## SrTiO3(100)/Al4C3(0001) heterointerface
ML-r²SCAN+rVV10 with HSE06 band edges results
band offset VBM(SrTiO3) − VBM(Al4C3): -2.50 eV

## HgI2(001)/GeAsSe(001) heterointerface
ML-r²SCAN+rVV10 with HSE06 band edges results
band offset VBM(HgI2) − VBM(GeAsSe): -0.21 eV

## KCl(110)/AlN(11-20) heterointerface
ML-r²SCAN+rVV10 with HSE06 band edges results
band offset VBM(KCl) − VBM(AlN): -1.89 eV

## Ca3SiO(110)/NaNO3(0001) heterointerface
ML-r²SCAN+rVV10 with HSE06 band edges results
band offset VBM(Ca3SiO) − VBM(NaNO3): 4.83 eV

## InP(100)/Si2N2O(110) heterointerface
ML-r²SCAN+rVV10 with HSE06 band edges results
band offset VBM(InP) − VBM(Si2N2O): 1.62 eV

## NaI(110)/ZnAs(001) heterointerface
ML-r²SCAN+rVV10 with HSE06 band edges results
band offset VBM(NaI) − VBM(ZnAs): -2.11 eV

## Rb2O(100)/SrGd2O4(001) heterointerface
ML-r²SCAN+rVV10 with HSE06 band edges results
remark: 4f levels left out
band offset VBM(Rb2O) − VBM(SrGd2O4): 2.66 eV

## Fm-3m GeTe(111) on P-3m1 BaZn2As2(0001)
ML-r²SCAN+rVV10 with HSE06 band edges results
band offset VBM(GeTe) − VBM(BaZn2As2): 0.27 eV